Formula & Space group & System & Functional & Defect formation energy E_form of a closely spaced antisite pair [eV] \\
\hline
MoIr & Pmma & Ir and Mo on each other's sites, charge: 0 & ML-r2SCAN meta-GGA & 1.37 \\
Co₄Ga₃Sn & No. 229 & interchange of one Co atom and one Sn atom, charge: 0 & ML-r2SCAN meta-GGA & 1.19 \\
RbAl5P8O28 & Pnma & Al and Rb on each other's sites, charge: 0 & ML-r2SCAN meta-GGA & 6.12 \\
Cs8SnAs4 & Fd-3m & Cs and Sn on each other's sites, charge: 0 & ML-r²SCAN+rVV10 & 2.15 \\
LaPdIn₄ & No. 63 & interchange of one In atom and one Pd atom, charge: 0 & ML-r2SCAN meta-GGA & 1.13 \\
Sr2CdO2Cl2 & C2/m & Cl and Sr on each other's sites, charge: 0 & ML-r2SCAN meta-GGA & 5.06 \\
NiAu2F8 & P21/c & Au and Ni on each other's sites, charge: 0 & ML-r2SCAN meta-GGA & 2.02 \\
LiZn₂Ni₁₂Ge₂B₂ & No. 71 & interchange of one Zn atom and one Ni atom, charge: 0 & ML-r2SCAN meta-GGA & 0.46 \\